Estimates for ideal, clean interfaces

Q: What does ML-r2SCAN+rVV10 give for the MgGeN2(010)/AlP(110) interface?
A: The interface separation energy is 1.64 J/m².

Q: What does ML-r2SCAN+rVV10 give for the Ta2AlC(0001)/KLaTe2(10-14) interface (remark: this method failed a lab check: work of separation)?
A: The interface separation energy is 1.41 J/m².

Q: What does ML-r2SCAN+rVV10 give for the Ca(111)/WSe2(0001) interface (remark: this method failed a lab check: work of separation)?
A: The interface separation energy is 1.01 J/m².

Q: What does ML-r2SCAN+rVV10 give for the V8N(100)/NaF(100) interface (remark: this method failed a lab check: work of separation)?
A: The interface separation energy is 0.55 J/m².

Q: What does ML-r2SCAN+rVV10 give for the W5Si3(100)/Ca3SnO(100) interface (remark: this method failed a lab check: work of separation)?
A: The interface separation energy is 2.03 J/m².

Q: What does ML-r2SCAN+rVV10 give for Pnma Ir3Si4(100) on Pnma CaH2(001) (remark: this method failed a lab check: work of separation)?
A: The interface separation energy is 2.4 J/m².

Q: What does ML-r2SCAN+rVV10 give for the Pd3S(001)/MnIr(101) interface?
A: The interface separation energy is 3.08 J/m².

Q: What does ML-r2SCAN+rVV10 give for Immm Na2PtO2(011) on P2/c ScTaO4(010)?
A: The interface separation energy is 1.01 J/m².